Crystal  Space group  Theory  Shear modulus [GPa]
ZnAl8  #139  ML-r2SCAN  40
Cu2SnPS4F  #19  ML-r2SCAN+rVV10  20